Machine-learning estimates, not calculations

formula & method & remark & ideal work of separation (W_sep) [J/m²] \\
\hline
P213 PtAl(111) on P41212 SiO2(001) & ML-estimated r2SCAN+rVV10 & this method failed a lab check: work of separation & 2.05 \\